These calculated values have been blurred a little, so none is exact

Task: estimate the approximate HSE06 result for Be on Ga's site next to Mg on Ga's site in β-Ga2O3 (space group C2/m).
Answer: binding energy (neutral pair from neutral constituents, energy released on pairing) 1.06 eV

Task: estimate the approximate HSE06 result for Al on Si's site next to C on Si's site in diamond cubic Si (space group Fd-3m).
Answer: binding energy ((Al<sub>Si</sub>-C<sub>Si</sub>)<sup>-1</sup> formed from Al<sub>Si</sub><sup>-1</sup> + C<sub>Si</sub><sup>0</sup>, energy released on pairing) 0.9 eV

Task: estimate the approximate HSE06 result for Si<sub>Al</sub> in θ-Al<sub>2</sub>O<sub>3</sub> (space group C2/m).
Answer: (+1/-1) defect level below the bottom of the conduction band 0.23 eV

Q: What does approximate HSE06 give for Sn<sub>In</sub>–V<sub>Zn</sub> in GaInO<sub>4</sub>Zn (space group P2/m) (alloy in an ordered configuration) (remark: the host may rearrange around Sn_In–v_Zn(+1); Sn_In–v_Zn can rearrange into a lower defect)?
A: The (+1/-1) defect level above the top of the valence band is 0.94 eV.